Estimated by a model fitted to DFT

{"compound": "hexagonal Ta2AlC(0001)/cubic InSb(110) interface", "method": "ML-estimated r2SCAN+rVV10", "remark": "this method failed a lab check: work of separation", "interfacial work of separation [J/m²]": 2.45}
{"compound": "hexagonal Cd(0001)/cubic LaRh2(111) interface", "method": "ML-estimated r2SCAN+rVV10", "interfacial work of separation [J/m²]": 2.26}
{"compound": "L12 ScRh3(100)/A15 Nb3Te(111) interface", "method": "ML-estimated r2SCAN+rVV10", "interfacial work of separation [J/m²]": 4.86}
{"compound": "P63/mmc PdTe(10-10) on Pnma Sb2Se3(100)", "method": "ML-estimated r2SCAN+rVV10", "remark": "this method failed a lab check: work of separation", "interfacial work of separation [J/m²]": 0.36}
{"compound": "hexagonal GaN(0001)B/rhombohedral MoS2(0001) interface", "method": "ML-estimated r2SCAN+rVV10", "interfacial work of separation [J/m²]": 0.5}
{"compound": "P42/mnm TaO2(100) on Im-3m W(110)", "method": "ML-estimated r2SCAN+rVV10", "interfacial work of separation [J/m²]": 2.38}
{"compound": "trigonal ZrTe2(0001)/cubic VN(100) interface", "method": "ML-estimated r2SCAN+rVV10", "interfacial work of separation [J/m²]": 0.73}
{"compound": "AlB2-type YSi2(10-11)/α-CdP2(100) interface", "method": "ML-estimated r2SCAN+rVV10", "remark": "this method failed a lab check: work of separation", "interfacial work of separation [J/m²]": 0.98}
{"compound": "IrSi(011) (MnP type) with a Sb(0001) overlayer", "method": "ML-estimated r2SCAN+rVV10", "remark": "this method has passed no lab check, and failed one on pairs that react", "interfacial work of separation [J/m²]": 0.97}
{"compound": "Im-3m Ta(110) on P213 CoSi(110)", "method": "ML-estimated r2SCAN+rVV10", "interfacial work of separation [J/m²]": 4.16}
{"compound": "D022 NbGa3(101)/orthorhombic PtSi(011) interface", "method": "ML-estimated r2SCAN+rVV10", "interfacial work of separation [J/m²]": 2.5}
{"compound": "CsCl-type SmRh(111)/orthorhombic Si2N2O(100) interface", "method": "ML-estimated r2SCAN+rVV10", "remark": "this method failed a lab check: work of separation", "interfacial work of separation [J/m²]": 3.29}
{"compound": "WC-type MoP(10-10)/cubic LaH2(110) interface", "method": "ML-estimated r2SCAN+rVV10", "interfacial work of separation [J/m²]": 2.25}
{"compound": "cubic Li2Te(111)/cubic BaO(100) interface", "method": "ML-estimated r2SCAN+rVV10", "interfacial work of separation [J/m²]": 0.7}
{"compound": "I4/mcm Ta2Ni(101) on P-3m1 Ho2O2Se(01-11)", "method": "ML-estimated r2SCAN+rVV10", "remark": "this method failed a lab check: work of separation", "interfacial work of separation [J/m²]": 2.19}
{"compound": "cubic ScPd3(110)/orthorhombic FeB(001) interface", "method": "ML-estimated r2SCAN+rVV10", "interfacial work of separation [J/m²]": 3.25}
{"compound": "bcc Mo(110)/cubic Xe(110) interface", "method": "ML-estimated r2SCAN+rVV10", "remark": "this method failed a lab check: work of separation", "interfacial work of separation [J/m²]": 0.34}
{"compound": "tetragonal Mn2Au(110)/tetragonal Mo5Si3(101) interface", "method": "ML-estimated r2SCAN+rVV10", "interfacial work of separation [J/m²]": 3.24}
{"compound": "tetragonal TaO2(101)/orthorhombic FeAl6(001) interface", "method": "ML-estimated r2SCAN+rVV10", "interfacial work of separation [J/m²]": 1.83}
{"compound": "orthorhombic Sr2SnS4(100)/orthorhombic Ag2O3(010) interface", "method": "ML-estimated r2SCAN+rVV10", "interfacial work of separation [J/m²]": 1.36}
{"compound": "I4/mcm Fe2B(101) on R-3m CuInO2(01-12)", "method": "ML-estimated r2SCAN+rVV10", "remark": "this method failed a lab check: work of separation", "interfacial work of separation [J/m²]": 1.55}
{"compound": "cubic LaZn(110)/cubic HfO2(110) interface", "method": "ML-estimated r2SCAN+rVV10", "remark": "this method failed a lab check: work of separation", "interfacial work of separation [J/m²]": 2.7}
{"compound": "tetragonal NbP(101)/trigonal Hf2N2S(0001) interface", "method": "ML-estimated r2SCAN+rVV10", "remark": "this method failed a lab check: work of separation", "interfacial work of separation [J/m²]": 1.6}
{"compound": "hexagonal Nb2AlC(10-10)/cubic BaSe(100) interface", "method": "ML-estimated r2SCAN+rVV10", "remark": "this method failed a lab check: work of separation", "interfacial work of separation [J/m²]": 0.96}